Rough figures, taken from calculations and perturbed at random

Formula	Case	Theory	Remark	Result
4H-SiC	complex of substitutional Ga on the Si site and the V_Si defect at nearest-neighbour separation	approximate HSE06	Ga_Si–v_Si can rearrange into a lower defect	-2/-3 charge-state transition energy above the VBM 2.85 eV
Hf0.5Zr0.5O2 in hafnia's polar orthorhombic form, with Hf and Zr in alternate (001) planes	complex of C in place of one O atom and a C atom occupying an O site	approximate HSE06	the host may rearrange around C_O–C_O(+6); C_O–C_O(+6) may not be converged; a level of C_O–C_O may be missing	ε(+6/+4) above the valence band maximum 2.12 eV
m-HfO2	La on Hf's site next to interstitial Cu	approximate HSE06	-	E(+2/+1) − E_VBM 0.98 eV